Cu2CdSiTe2Se2 [Fmm2, no. 42], La_{Se}, defect formation energy minimized over growth conditions by ML-r²SCAN+rVV10 with HSE06 band edges (remark: further charges may be stable) -> formation energy with the Fermi level at midgap 2.99 eV
AlP [P63mc, no. 186], Si_{Al} by an ML model of the study of a defect (r²SCAN, against HSE06's band edges) (remark: further charges may be stable) -> defect formation energy for a midgap Fermi level, minimized over the allowed atomic chemical potentials 0.04 eV
Ag3Cu3P2S8 [P1], Mg on Cu's site, in the growth that favours it most by ML-r²SCAN with HSE06 band edges (remark: further charges may be stable) -> formation energy with the Fermi level at midgap 1.08 eV
CuGaTeS [Cc, no. 9], Sc_{Cu}, defect formation energy minimized over growth conditions by ML-r²SCAN with HSE06 band edges (remark: further charges may be stable) -> formation energy with the Fermi level at midgap 2.56 eV
HgSe [P3221], Li on Hg's site, in the growth that favours it most by ML-r²SCAN+rVV10 with HSE06 band edges (remark: further charges may be stable) -> formation energy with the Fermi level at midgap 0.32 eV
ordered Bi2Se1.5S1.5 [Pmc21, no. 26], Pd_{Se}, defect formation energy minimized over growth conditions by ML-r²SCAN+rVV10 with HSE06 band edges (remark: further charges may be stable) -> formation energy with the Fermi level at midgap 1.06 eV
Nb2Ir2GaSb [I-42d, no. 122], Si_{Sb}, defect formation energy minimized over growth conditions by ML-r²SCAN with HSE06 band edges (remark: further charges may be stable) -> formation energy with the Fermi level at midgap 0.53 eV
BeCd7O8 [P3m1, no. 156], Cd_{i}, defect formation energy minimized over growth conditions by ML-r²SCAN with HSE06 band edges (remark: further charges may be stable) -> formation energy with the Fermi level at midgap -0.68 eV
PbZrO4 [I41/a, no. 88], H_{i} by an ML model of the study of a defect (r²SCAN+rVV10, against HSE06's band edges) (remark: further charges may be stable) -> defect formation energy for a midgap Fermi level, minimized over the allowed atomic chemical potentials 0.10 eV
Y5ScN6 [C2/m, no. 12], H_{i}, defect formation energy minimized over growth conditions by ML-r²SCAN with HSE06 band edges (remark: further charges may be stable) -> formation energy with the Fermi level at midgap 0.34 eV
GeBi2Te4 [R3m, no. 160], V_{Te}, defect formation energy minimized over growth conditions by ML-r²SCAN+rVV10 with HSE06 band edges (remark: further charges may be stable) -> formation energy with the Fermi level at midgap 1.40 eV
Ba2AcNbO6 [P3m1], Nb vacancy, in the growth that favours it most by ML-r²SCAN with HSE06 band edges (remark: further charges may be stable) -> formation energy with the Fermi level at midgap 2.53 eV